Within ML-r2SCAN+rVV10, Ba3CuSe5 [Pnma] is found to have a shear elastic modulus of 19.4 GPa. Within ML-r²SCAN, La₄PtSn₃ [Pmm2, orthorhombic] is found to have a shear elastic modulus of 24.2 GPa. Within ML-r2SCAN+U, SmCr₂Fe₅O₁₅ [Cc, monoclinic] is found to have a shear elastic modulus of 55 GPa. Within ML-r²SCAN, Ni₃Au₂Ga₂ [R3̄m, rhombohedral] is found to have a shear elastic modulus of 33.0 GPa. YPt₅Ge [P4/mmm, tetragonal] was studied in ML-r²SCAN, where its shear elastic modulus equals 70 GPa. Ni₄AgZn₅ [P4/mmm, tetragonal] was studied in ML-r²SCAN, where its shear elastic modulus equals 54 GPa. Within ML-r2SCAN+U, Ba₂ZnGe₂Se₇ [C2/c, monoclinic] is found to have a shear elastic modulus of 15.8 GPa. TiPtRh [P6₃/mmc, hexagonal] was studied in ML-r²SCAN, where its shear elastic modulus equals 68 GPa. Ba₄La₂Mn₆Cu₄O₁₇ [P3m1, trigonal] was studied in ML-r²SCAN, where its shear elastic modulus equals 43.1 GPa. Within ML-r2SCAN+U, CaGe₃Ga₈O₁₆ [P4̄m2, tetragonal] is found to have a shear elastic modulus of 39.3 GPa. Within ML-r²SCAN, Ta8Ti6Al3GeN6 [Cmcm] is found to have a shear elastic modulus of 124 GPa. Ti₃CoRh₂GaSn₂ [Amm2, orthorhombic] was studied in ML-r²SCAN, where its shear elastic modulus equals 73 GPa. Within ML-r²SCAN, SrRhB4 [Pbam] is found to have a shear elastic modulus of 144 GPa. Ce₅Sn₃Cl [P6₃/mcm, hexagonal] was studied in ML-r²SCAN, where its shear elastic modulus equals 33.7 GPa. Within ML-r²SCAN, V₂Os₃Ga [R3̄m, rhombohedral] is found to have a shear elastic modulus of 109 GPa. Within ML-r2SCAN+rVV10, Y(SH)₂Cl [P2₁/m, monoclinic] is found to have a shear elastic modulus of 15.7 GPa.